Approximate values: calculated results with some random noise added.

The table lists the approximate DFT-r2SCAN band offset shift (GaP − Si) for the O interstitial at the interface between GaP and the Si(001) substrate (1.69×10¹⁴ per cm²) as 0.0 eV.
The approximate DFT-r2SCAN band offset shift (Si0.75Ge0.25 − Si) for C_Ge or C_Si at the Si0.75Ge0.25/Si(001) interface (1.69×10¹⁴ per cm²) (remark: the alloy is an ordered stand-in) is -0.01 eV.
Note on Sb substituting for As at the AlAs/GaAs(001) heterointerface (0.78×10¹⁴ per cm²): change in the band discontinuities ΔEv and ΔEc (AlAs minus GaAs) with approximate DFT-r2SCAN is 0.02 eV.
Note that the approximate DFT-r2SCAN change in the band discontinuities ΔEv and ΔEc (Al0.25Ga0.75As minus GaAs) for Sc_Al or Sc_Ga at the Al0.25Ga0.75As/GaAs(001) interface (0.78×10¹⁴ per cm²) is 0.00 eV.
We consider the GaAs/Ge(001) heterojunction with Pb replacing an interfacial Ge atom (1.55×10¹⁴ per cm²), for which the approximate DFT-r2SCAN band offset shift (GaAs − Ge) is 0.08 eV.
The entry for the GaAs/Ge(001) heterojunction with Si replacing an interfacial Ge atom (1.55×10¹⁴ per cm²) records the approximate DFT-r2SCAN band offset shift (GaAs − Ge) as about 0.0 eV.
